ML-r²SCAN gives Co4MgY (F-43m, cubic) a relative change in magnetic moment per unit volumetric strain, (dM/M)/(dV/V) of 0.84.
ML-r²SCAN predicts that Au5Cu5Co2Y6La6 (Cmmm, orthorhombic) has a relative change in magnetic moment per unit volumetric strain, (dM/M)/(dV/V) of 2.18.
ML-r²SCAN predicts that MoIrMn2 (F-43m, cubic) has a relative change in magnetic moment per unit volumetric strain, (dM/M)/(dV/V) of 1.03.
ML-r²SCAN+U gives CrSiNiO6 (P42nm, tetragonal) a relative change in magnetic moment per unit volumetric strain, (dM/M)/(dV/V) of 1.24.
ML-r²SCAN+U gives NiWSi4O12 (C2) a relative change in magnetic moment per unit volumetric strain, (dM/M)/(dV/V) of -0.02.
ML-r²SCAN+U gives Ni3K2F8 (P21/c, monoclinic) a relative change in magnetic moment per unit volumetric strain, (dM/M)/(dV/V) of 0.00.
ML-r²SCAN gives RuFe2Gd2Ba5 (Ibam, orthorhombic) a relative change in magnetic moment per unit volumetric strain, (dM/M)/(dV/V) of 0.16.